Estimates, from a fitted model

Columns: ML-estimated heat conductivity [W/(m K)]; ML-estimated atomic volume [Å³]; ML-estimated highest Γ-point phonon frequency [cm-1]
Gd2.9Si0.1Fe5O12 = 4.3 12.02 755
SrFPbCrSe3 = 0.78 23.4 338
Nb0.93Ta0.07Se2 = 4.1 21.7 304
Zn2Ni3As = 27 12.72 288
La2Te2O7 = 1.8 15.83 738
Eu3AlAgTe5 = 0.8 31.8 231
Ba2SrBi2 = 1.1 44.0 118
Sm8Ti2Si3O22 = 1.8 13.04 957
DyLi3Si2O7 = 2.3 11.15 1023
InBi0.02Sb0.98 = 8 34.2 179
KScCF6 = 2.0 15.26 1093
Sr3.11Er0.89Bi3 = 0.9 35.1 156
Y2SnS5 = 1.5 20.6 359
ordered AlAs0.75P0.25 = 28 22.1 420
Ca0.8Ba0.2F2 = 3.8 14.65 376
KDy(WO4)2 = 2.9 13.19 930
Ca0.9Mg0.1CO3 = 2.4 11.62 1499
rhodium(III) bromide (RhBr3) = 2.0 25.5 247
MgSi0.99Ge0.01N2Yb0.02O0.03 = 18 10.77 995
In2WTe2O10 = 1.6 13.43 879
Zr0.3Al0.7N (Fm-3m) = 47 9.89 689
Rb2MgBi3 = 3.5 37.9 212
V3N5 = 15 10.11 876
S0.1Se1.9Zr0.81 = 2.9 24.4 306